| crystal | theory | remark | effective work function [eV] |
|---|---|---|---|
| a-HfO$_2$/VGe interface | ML-r²SCAN | a learned potential made the glass; this method failed a lab check | 4.2 |
| a-Al$_2$O$_3$/Co$_3$Al interface, with 7 interfacial O atoms per nm² | ML-r²SCAN | a learned potential made the glass; this method failed a lab check | 4.9 |
| a-Al$_2$O$_3$/AgSr interface | ML-r²SCAN | a learned potential made the glass; this method failed a lab check | 3.3 |
| Be3Sc on amorphous Al2O3 | ML-r²SCAN | a learned potential made the glass; this method failed a lab check | 3.5 |
| a-ZrO$_2$/crystalline Pd$_3$Zr interface, with 4.5 interfacial O atoms per nm² | ML-r²SCAN | a learned potential made the glass; this method failed a lab check | 4.3 |
| crystalline MoNbN2 on amorphous ZrO2 | ML-r²SCAN | a learned potential made the glass; this method failed a lab check | 3.7 |
| FeZn on amorphous SiO2 | ML-r²SCAN | a learned potential made the glass; this method failed a lab check | 3.9 |
| Cr3Ir on amorphous Al2O3 with 4.5 O/nm² between them | ML-r²SCAN | a learned potential made the glass; this method failed a lab check | 4.9 |
| a-HfO$_2$/Ba$_3$Zr interface, with 4.5 interfacial O atoms per nm² | ML-r²SCAN | a learned potential made the glass; this method failed a lab check | 3.2 |
| a-HfSiO$_4$/crystalline Ta$_3$Ni interface, with 7 interfacial O atoms per nm² | ML-r²SCAN | a learned potential made the glass; this method failed a lab check | 4.4 |
| a-Al$_2$O$_3$/largely disordered LuZr interface | ML-r²SCAN | a learned potential made the glass; this method failed a lab check | 3.4 |
| a-SiO$_2$/HfY interface | ML-r²SCAN | a learned potential made the glass; this method failed a lab check | 3.2 |
| Ta3In on amorphous Al2O3 | ML-r²SCAN | a learned potential made the glass; this method failed a lab check | 4.0 |
| ScZn on amorphous ZrO2 | ML-r²SCAN | a learned potential made the glass; this method failed a lab check | 3.6 |
| a-Al$_2$O$_3$/MgMo interface | ML-r²SCAN | a learned potential made the glass; this method failed a lab check | 3.4 |
| a-HfO$_2$/crystalline MoRu interface | ML-r²SCAN | a learned potential made the glass; this method failed a lab check | 4.2 |